{"compound": "Rb2IrCl4F2", "space_group": "C2/m", "method": "ML-r2SCAN+rVV10", "hole eff. mass [mₑ]": 4.4}
{"compound": "YIr on GaP(110)", "method": "ML-r2SCAN with HSE06 band edges", "remark": "this method failed a lab check", "n-type barrier height [eV]": 1.08}
{"compound": "CaZnTe2S5O2", "space_group": "C2/c", "method": "ML-DFT-r2SCAN", "high-frequency dielectric constant": 7.22}
{"compound": "Sr2V2O7 (distrontium divanadate)", "space_group": "C2/m", "system": "interstitial copper", "method": "ML-DFT-HSE06", "remark": "further charges may be stable", "(+/0) charge transition level above the VBM [eV]": 3.68}